Estimates for ideal, clean interfaces

When YSi(001) deposited on Nb$_{2}$GaC(0001) is calculated with surrogate r²SCAN+rVV10, the work of separation (WoS) is 3.19 J m⁻².

When TaNi$_{3}$(001) deposited on TiGe$_{2}$(001) is calculated with surrogate r²SCAN+rVV10, the work of separation (WoS) is 4.26 J m⁻².

When MgAu(100) deposited on LaNbO$_{4}$(110) is calculated with surrogate r²SCAN+rVV10 (remark: this method failed a lab check: work of separation), the work of separation (WoS) is 0.97 J m⁻².

When Fm-3m TbAs(100) on P6/mmm MgB2(10-11) is calculated with surrogate r²SCAN+rVV10, the work of separation (WoS) is 1.27 J m⁻².

We ran surrogate r²SCAN+rVV10 on Im-3m Mo(110) on P-3m1 BaMg2As2(0001) (remark: this method failed a lab check: work of separation) and found that its work of separation (WoS) is 1.69 J m⁻².

When RbHoS$_{2}$(11-20) deposited on Dy$_{2}$O$_{2}$Te(101) is calculated with surrogate r²SCAN+rVV10, the work of separation (WoS) is 0.85 J m⁻².

We ran surrogate r²SCAN+rVV10 on YSi(010) deposited on Ta$_{2}$Ni(110) and found that its work of separation (WoS) is 3.41 J m⁻².

When CuPd(110) on YTaO4(010) (M′-fergusonite structure) is calculated with surrogate r²SCAN+rVV10 (remark: this method failed a lab check: a work of adhesion's change between two substrates), the interfacial cleavage energy is 0.96 J m⁻².

We ran surrogate r²SCAN+rVV10 on TbHg(110) deposited on Tm(0001) and found that its work of separation (WoS) is 2.4 J m⁻².

When δ-NbN(100) deposited on Au(100) is calculated with surrogate r²SCAN+rVV10, the work of separation (WoS) is 1.74 J m⁻².

When NiO(100) deposited on Sr$_{3}$V$_{2}$O$_{8}$(01-15) is calculated with surrogate r²SCAN+rVV10, the work of separation (WoS) is 1 J m⁻².

When Ca$_{2}$Ge(001) deposited on NbBO$_{4}$(110) is calculated with surrogate r²SCAN+rVV10, the work of separation (WoS) is 1.6 J m⁻².

We ran surrogate r²SCAN+rVV10 on Pmmn Cu3Sn(100) on Immm Ti3B4(001) and found that its work of separation (WoS) is 2.78 J m⁻².

When Ar(100) deposited on BiInO$_{3}$(110) is calculated with surrogate r²SCAN+rVV10, the work of separation (WoS) is 0.21 J m⁻².

We ran surrogate r²SCAN+rVV10 on Sr$_{2}$NBr(0001) deposited on La$_{3}$TaO$_{7}$(110) and found that its work of separation (WoS) is 0.82 J m⁻².

We ran surrogate r²SCAN+rVV10 on Ti(10-11) deposited on Ga(111) and found that its work of separation (WoS) is 3.51 J m⁻².